| crystal | space group | system | functional | remark | result |
|---|---|---|---|---|---|
| AlV/a-ZrO₂ stack | - | - | ML-r²SCAN | a learned potential made the glass | unrelaxed work of separation 2.2 J/m² |
| a-Te₀.₆₉La₀.₁₇Sc₀.₁₄Ox | - | - | ML-r²SCAN+rVV10 | a learned potential made the glass | Young's modulus 49 GPa |
| cubic CoAl (100)/X₁-La₂SiO₅ (010) | - | - | ML-r²SCAN+rVV10 | this method failed a lab check | work of separation 1.5 J/m² |
| Im-3m Li(110) on I4/mmm PbF4(001) | - | - | ML-r²SCAN+rVV10 | this method failed a lab check | work of separation 5.9 J/m² |
| ordered Mg₀.₇₅Zn₀.₂₅O | #215 | point defect Ga_{Zn} | ML-r²SCAN with HSE06 band edges | further charges may be stable | transition level above valence band (0/-1) 4.7 eV |
| HfCoB | Pnma | (100) surface | ML-r²SCAN | - | work function 3.4 eV |
| WAlN₃ | #11 | point defect Nᵢ | ML-DD-RSH-CAM | further charges may be stable | transition level above valence band (0/-1) 2.4 eV |
| Nb | Im-3m | dilute Ru solute | ML-r²SCAN | - | heat of solution from its element -1.1 eV |
| Zn(0001) on Al2O3(100) (β-gallia structure) | - | - | ML-r²SCAN+rVV10 with HSE06 band edges | - | electron barrier 2.7 eV |
| junction between Ga₀.₂₅In₀.₇₅As and AlAs (substrate: In₀.₅Al₀.₅As(001)) | - | - | ML-HSE06+SOC | this method failed a lab check | electron barrier from the first layer into the second 0.7 eV |
| ordered MgTe₀.₂₅Se₀.₇₅(011) surface | #31 | - | ML-r²SCAN+rVV10 | - | surface energy 0.5 J/m2 |
| Ag3PSe4 | Pmn21 | C on Se's site | ML-r²SCAN with HSE06 band edges | further charges may be stable | transition level above valence band (0/-1) 0.6 eV |